Estimates, from a fitted model

# ML-estimated melting point [K]
PbI4 = 520
Ho2Ag2SnS6 = 1300
ScCsF4 = 1200
Hf3Te = 2100
BaCs2MgP2O8 (space group P-3m1, #164) = 1500
InErO3 (space group Pnma, #62) = 2300
ZrCuF6 = 970
RuIr4 (space group Fm-3m, #225) = 2500
OIn3 = 720
Zr0.94Sc0.06O1.9259 = 2600
Pd0.72Cd0.28F2 = 1100
MgFe2 = 1400
O2Os7 = 2200
W2V5 = 2200
Nd26Fe8Se9 = 1300
TlI3 = 490
HfLi8O6 = 1600
Tb3Ge3I2 = 1600
Cs3BeF5 = 860
Fe5Br13 = 620
Sb2Rh3S2 = 1300
Cs8CeO6 = 1000
Sn9Sc26Ru8 (space group P4/mbm, #127) = 1600
SOCl4 = 220
HfCl2 = 1200
SiS = 1200
Sb2Sn2O7 = 1300
ordered Ca0.5Ba0.5 = 1000
TbRb3CCl10 = 710
VRb = 800
H9K3Sb2 = 520
NaLi2TmCl6 = 810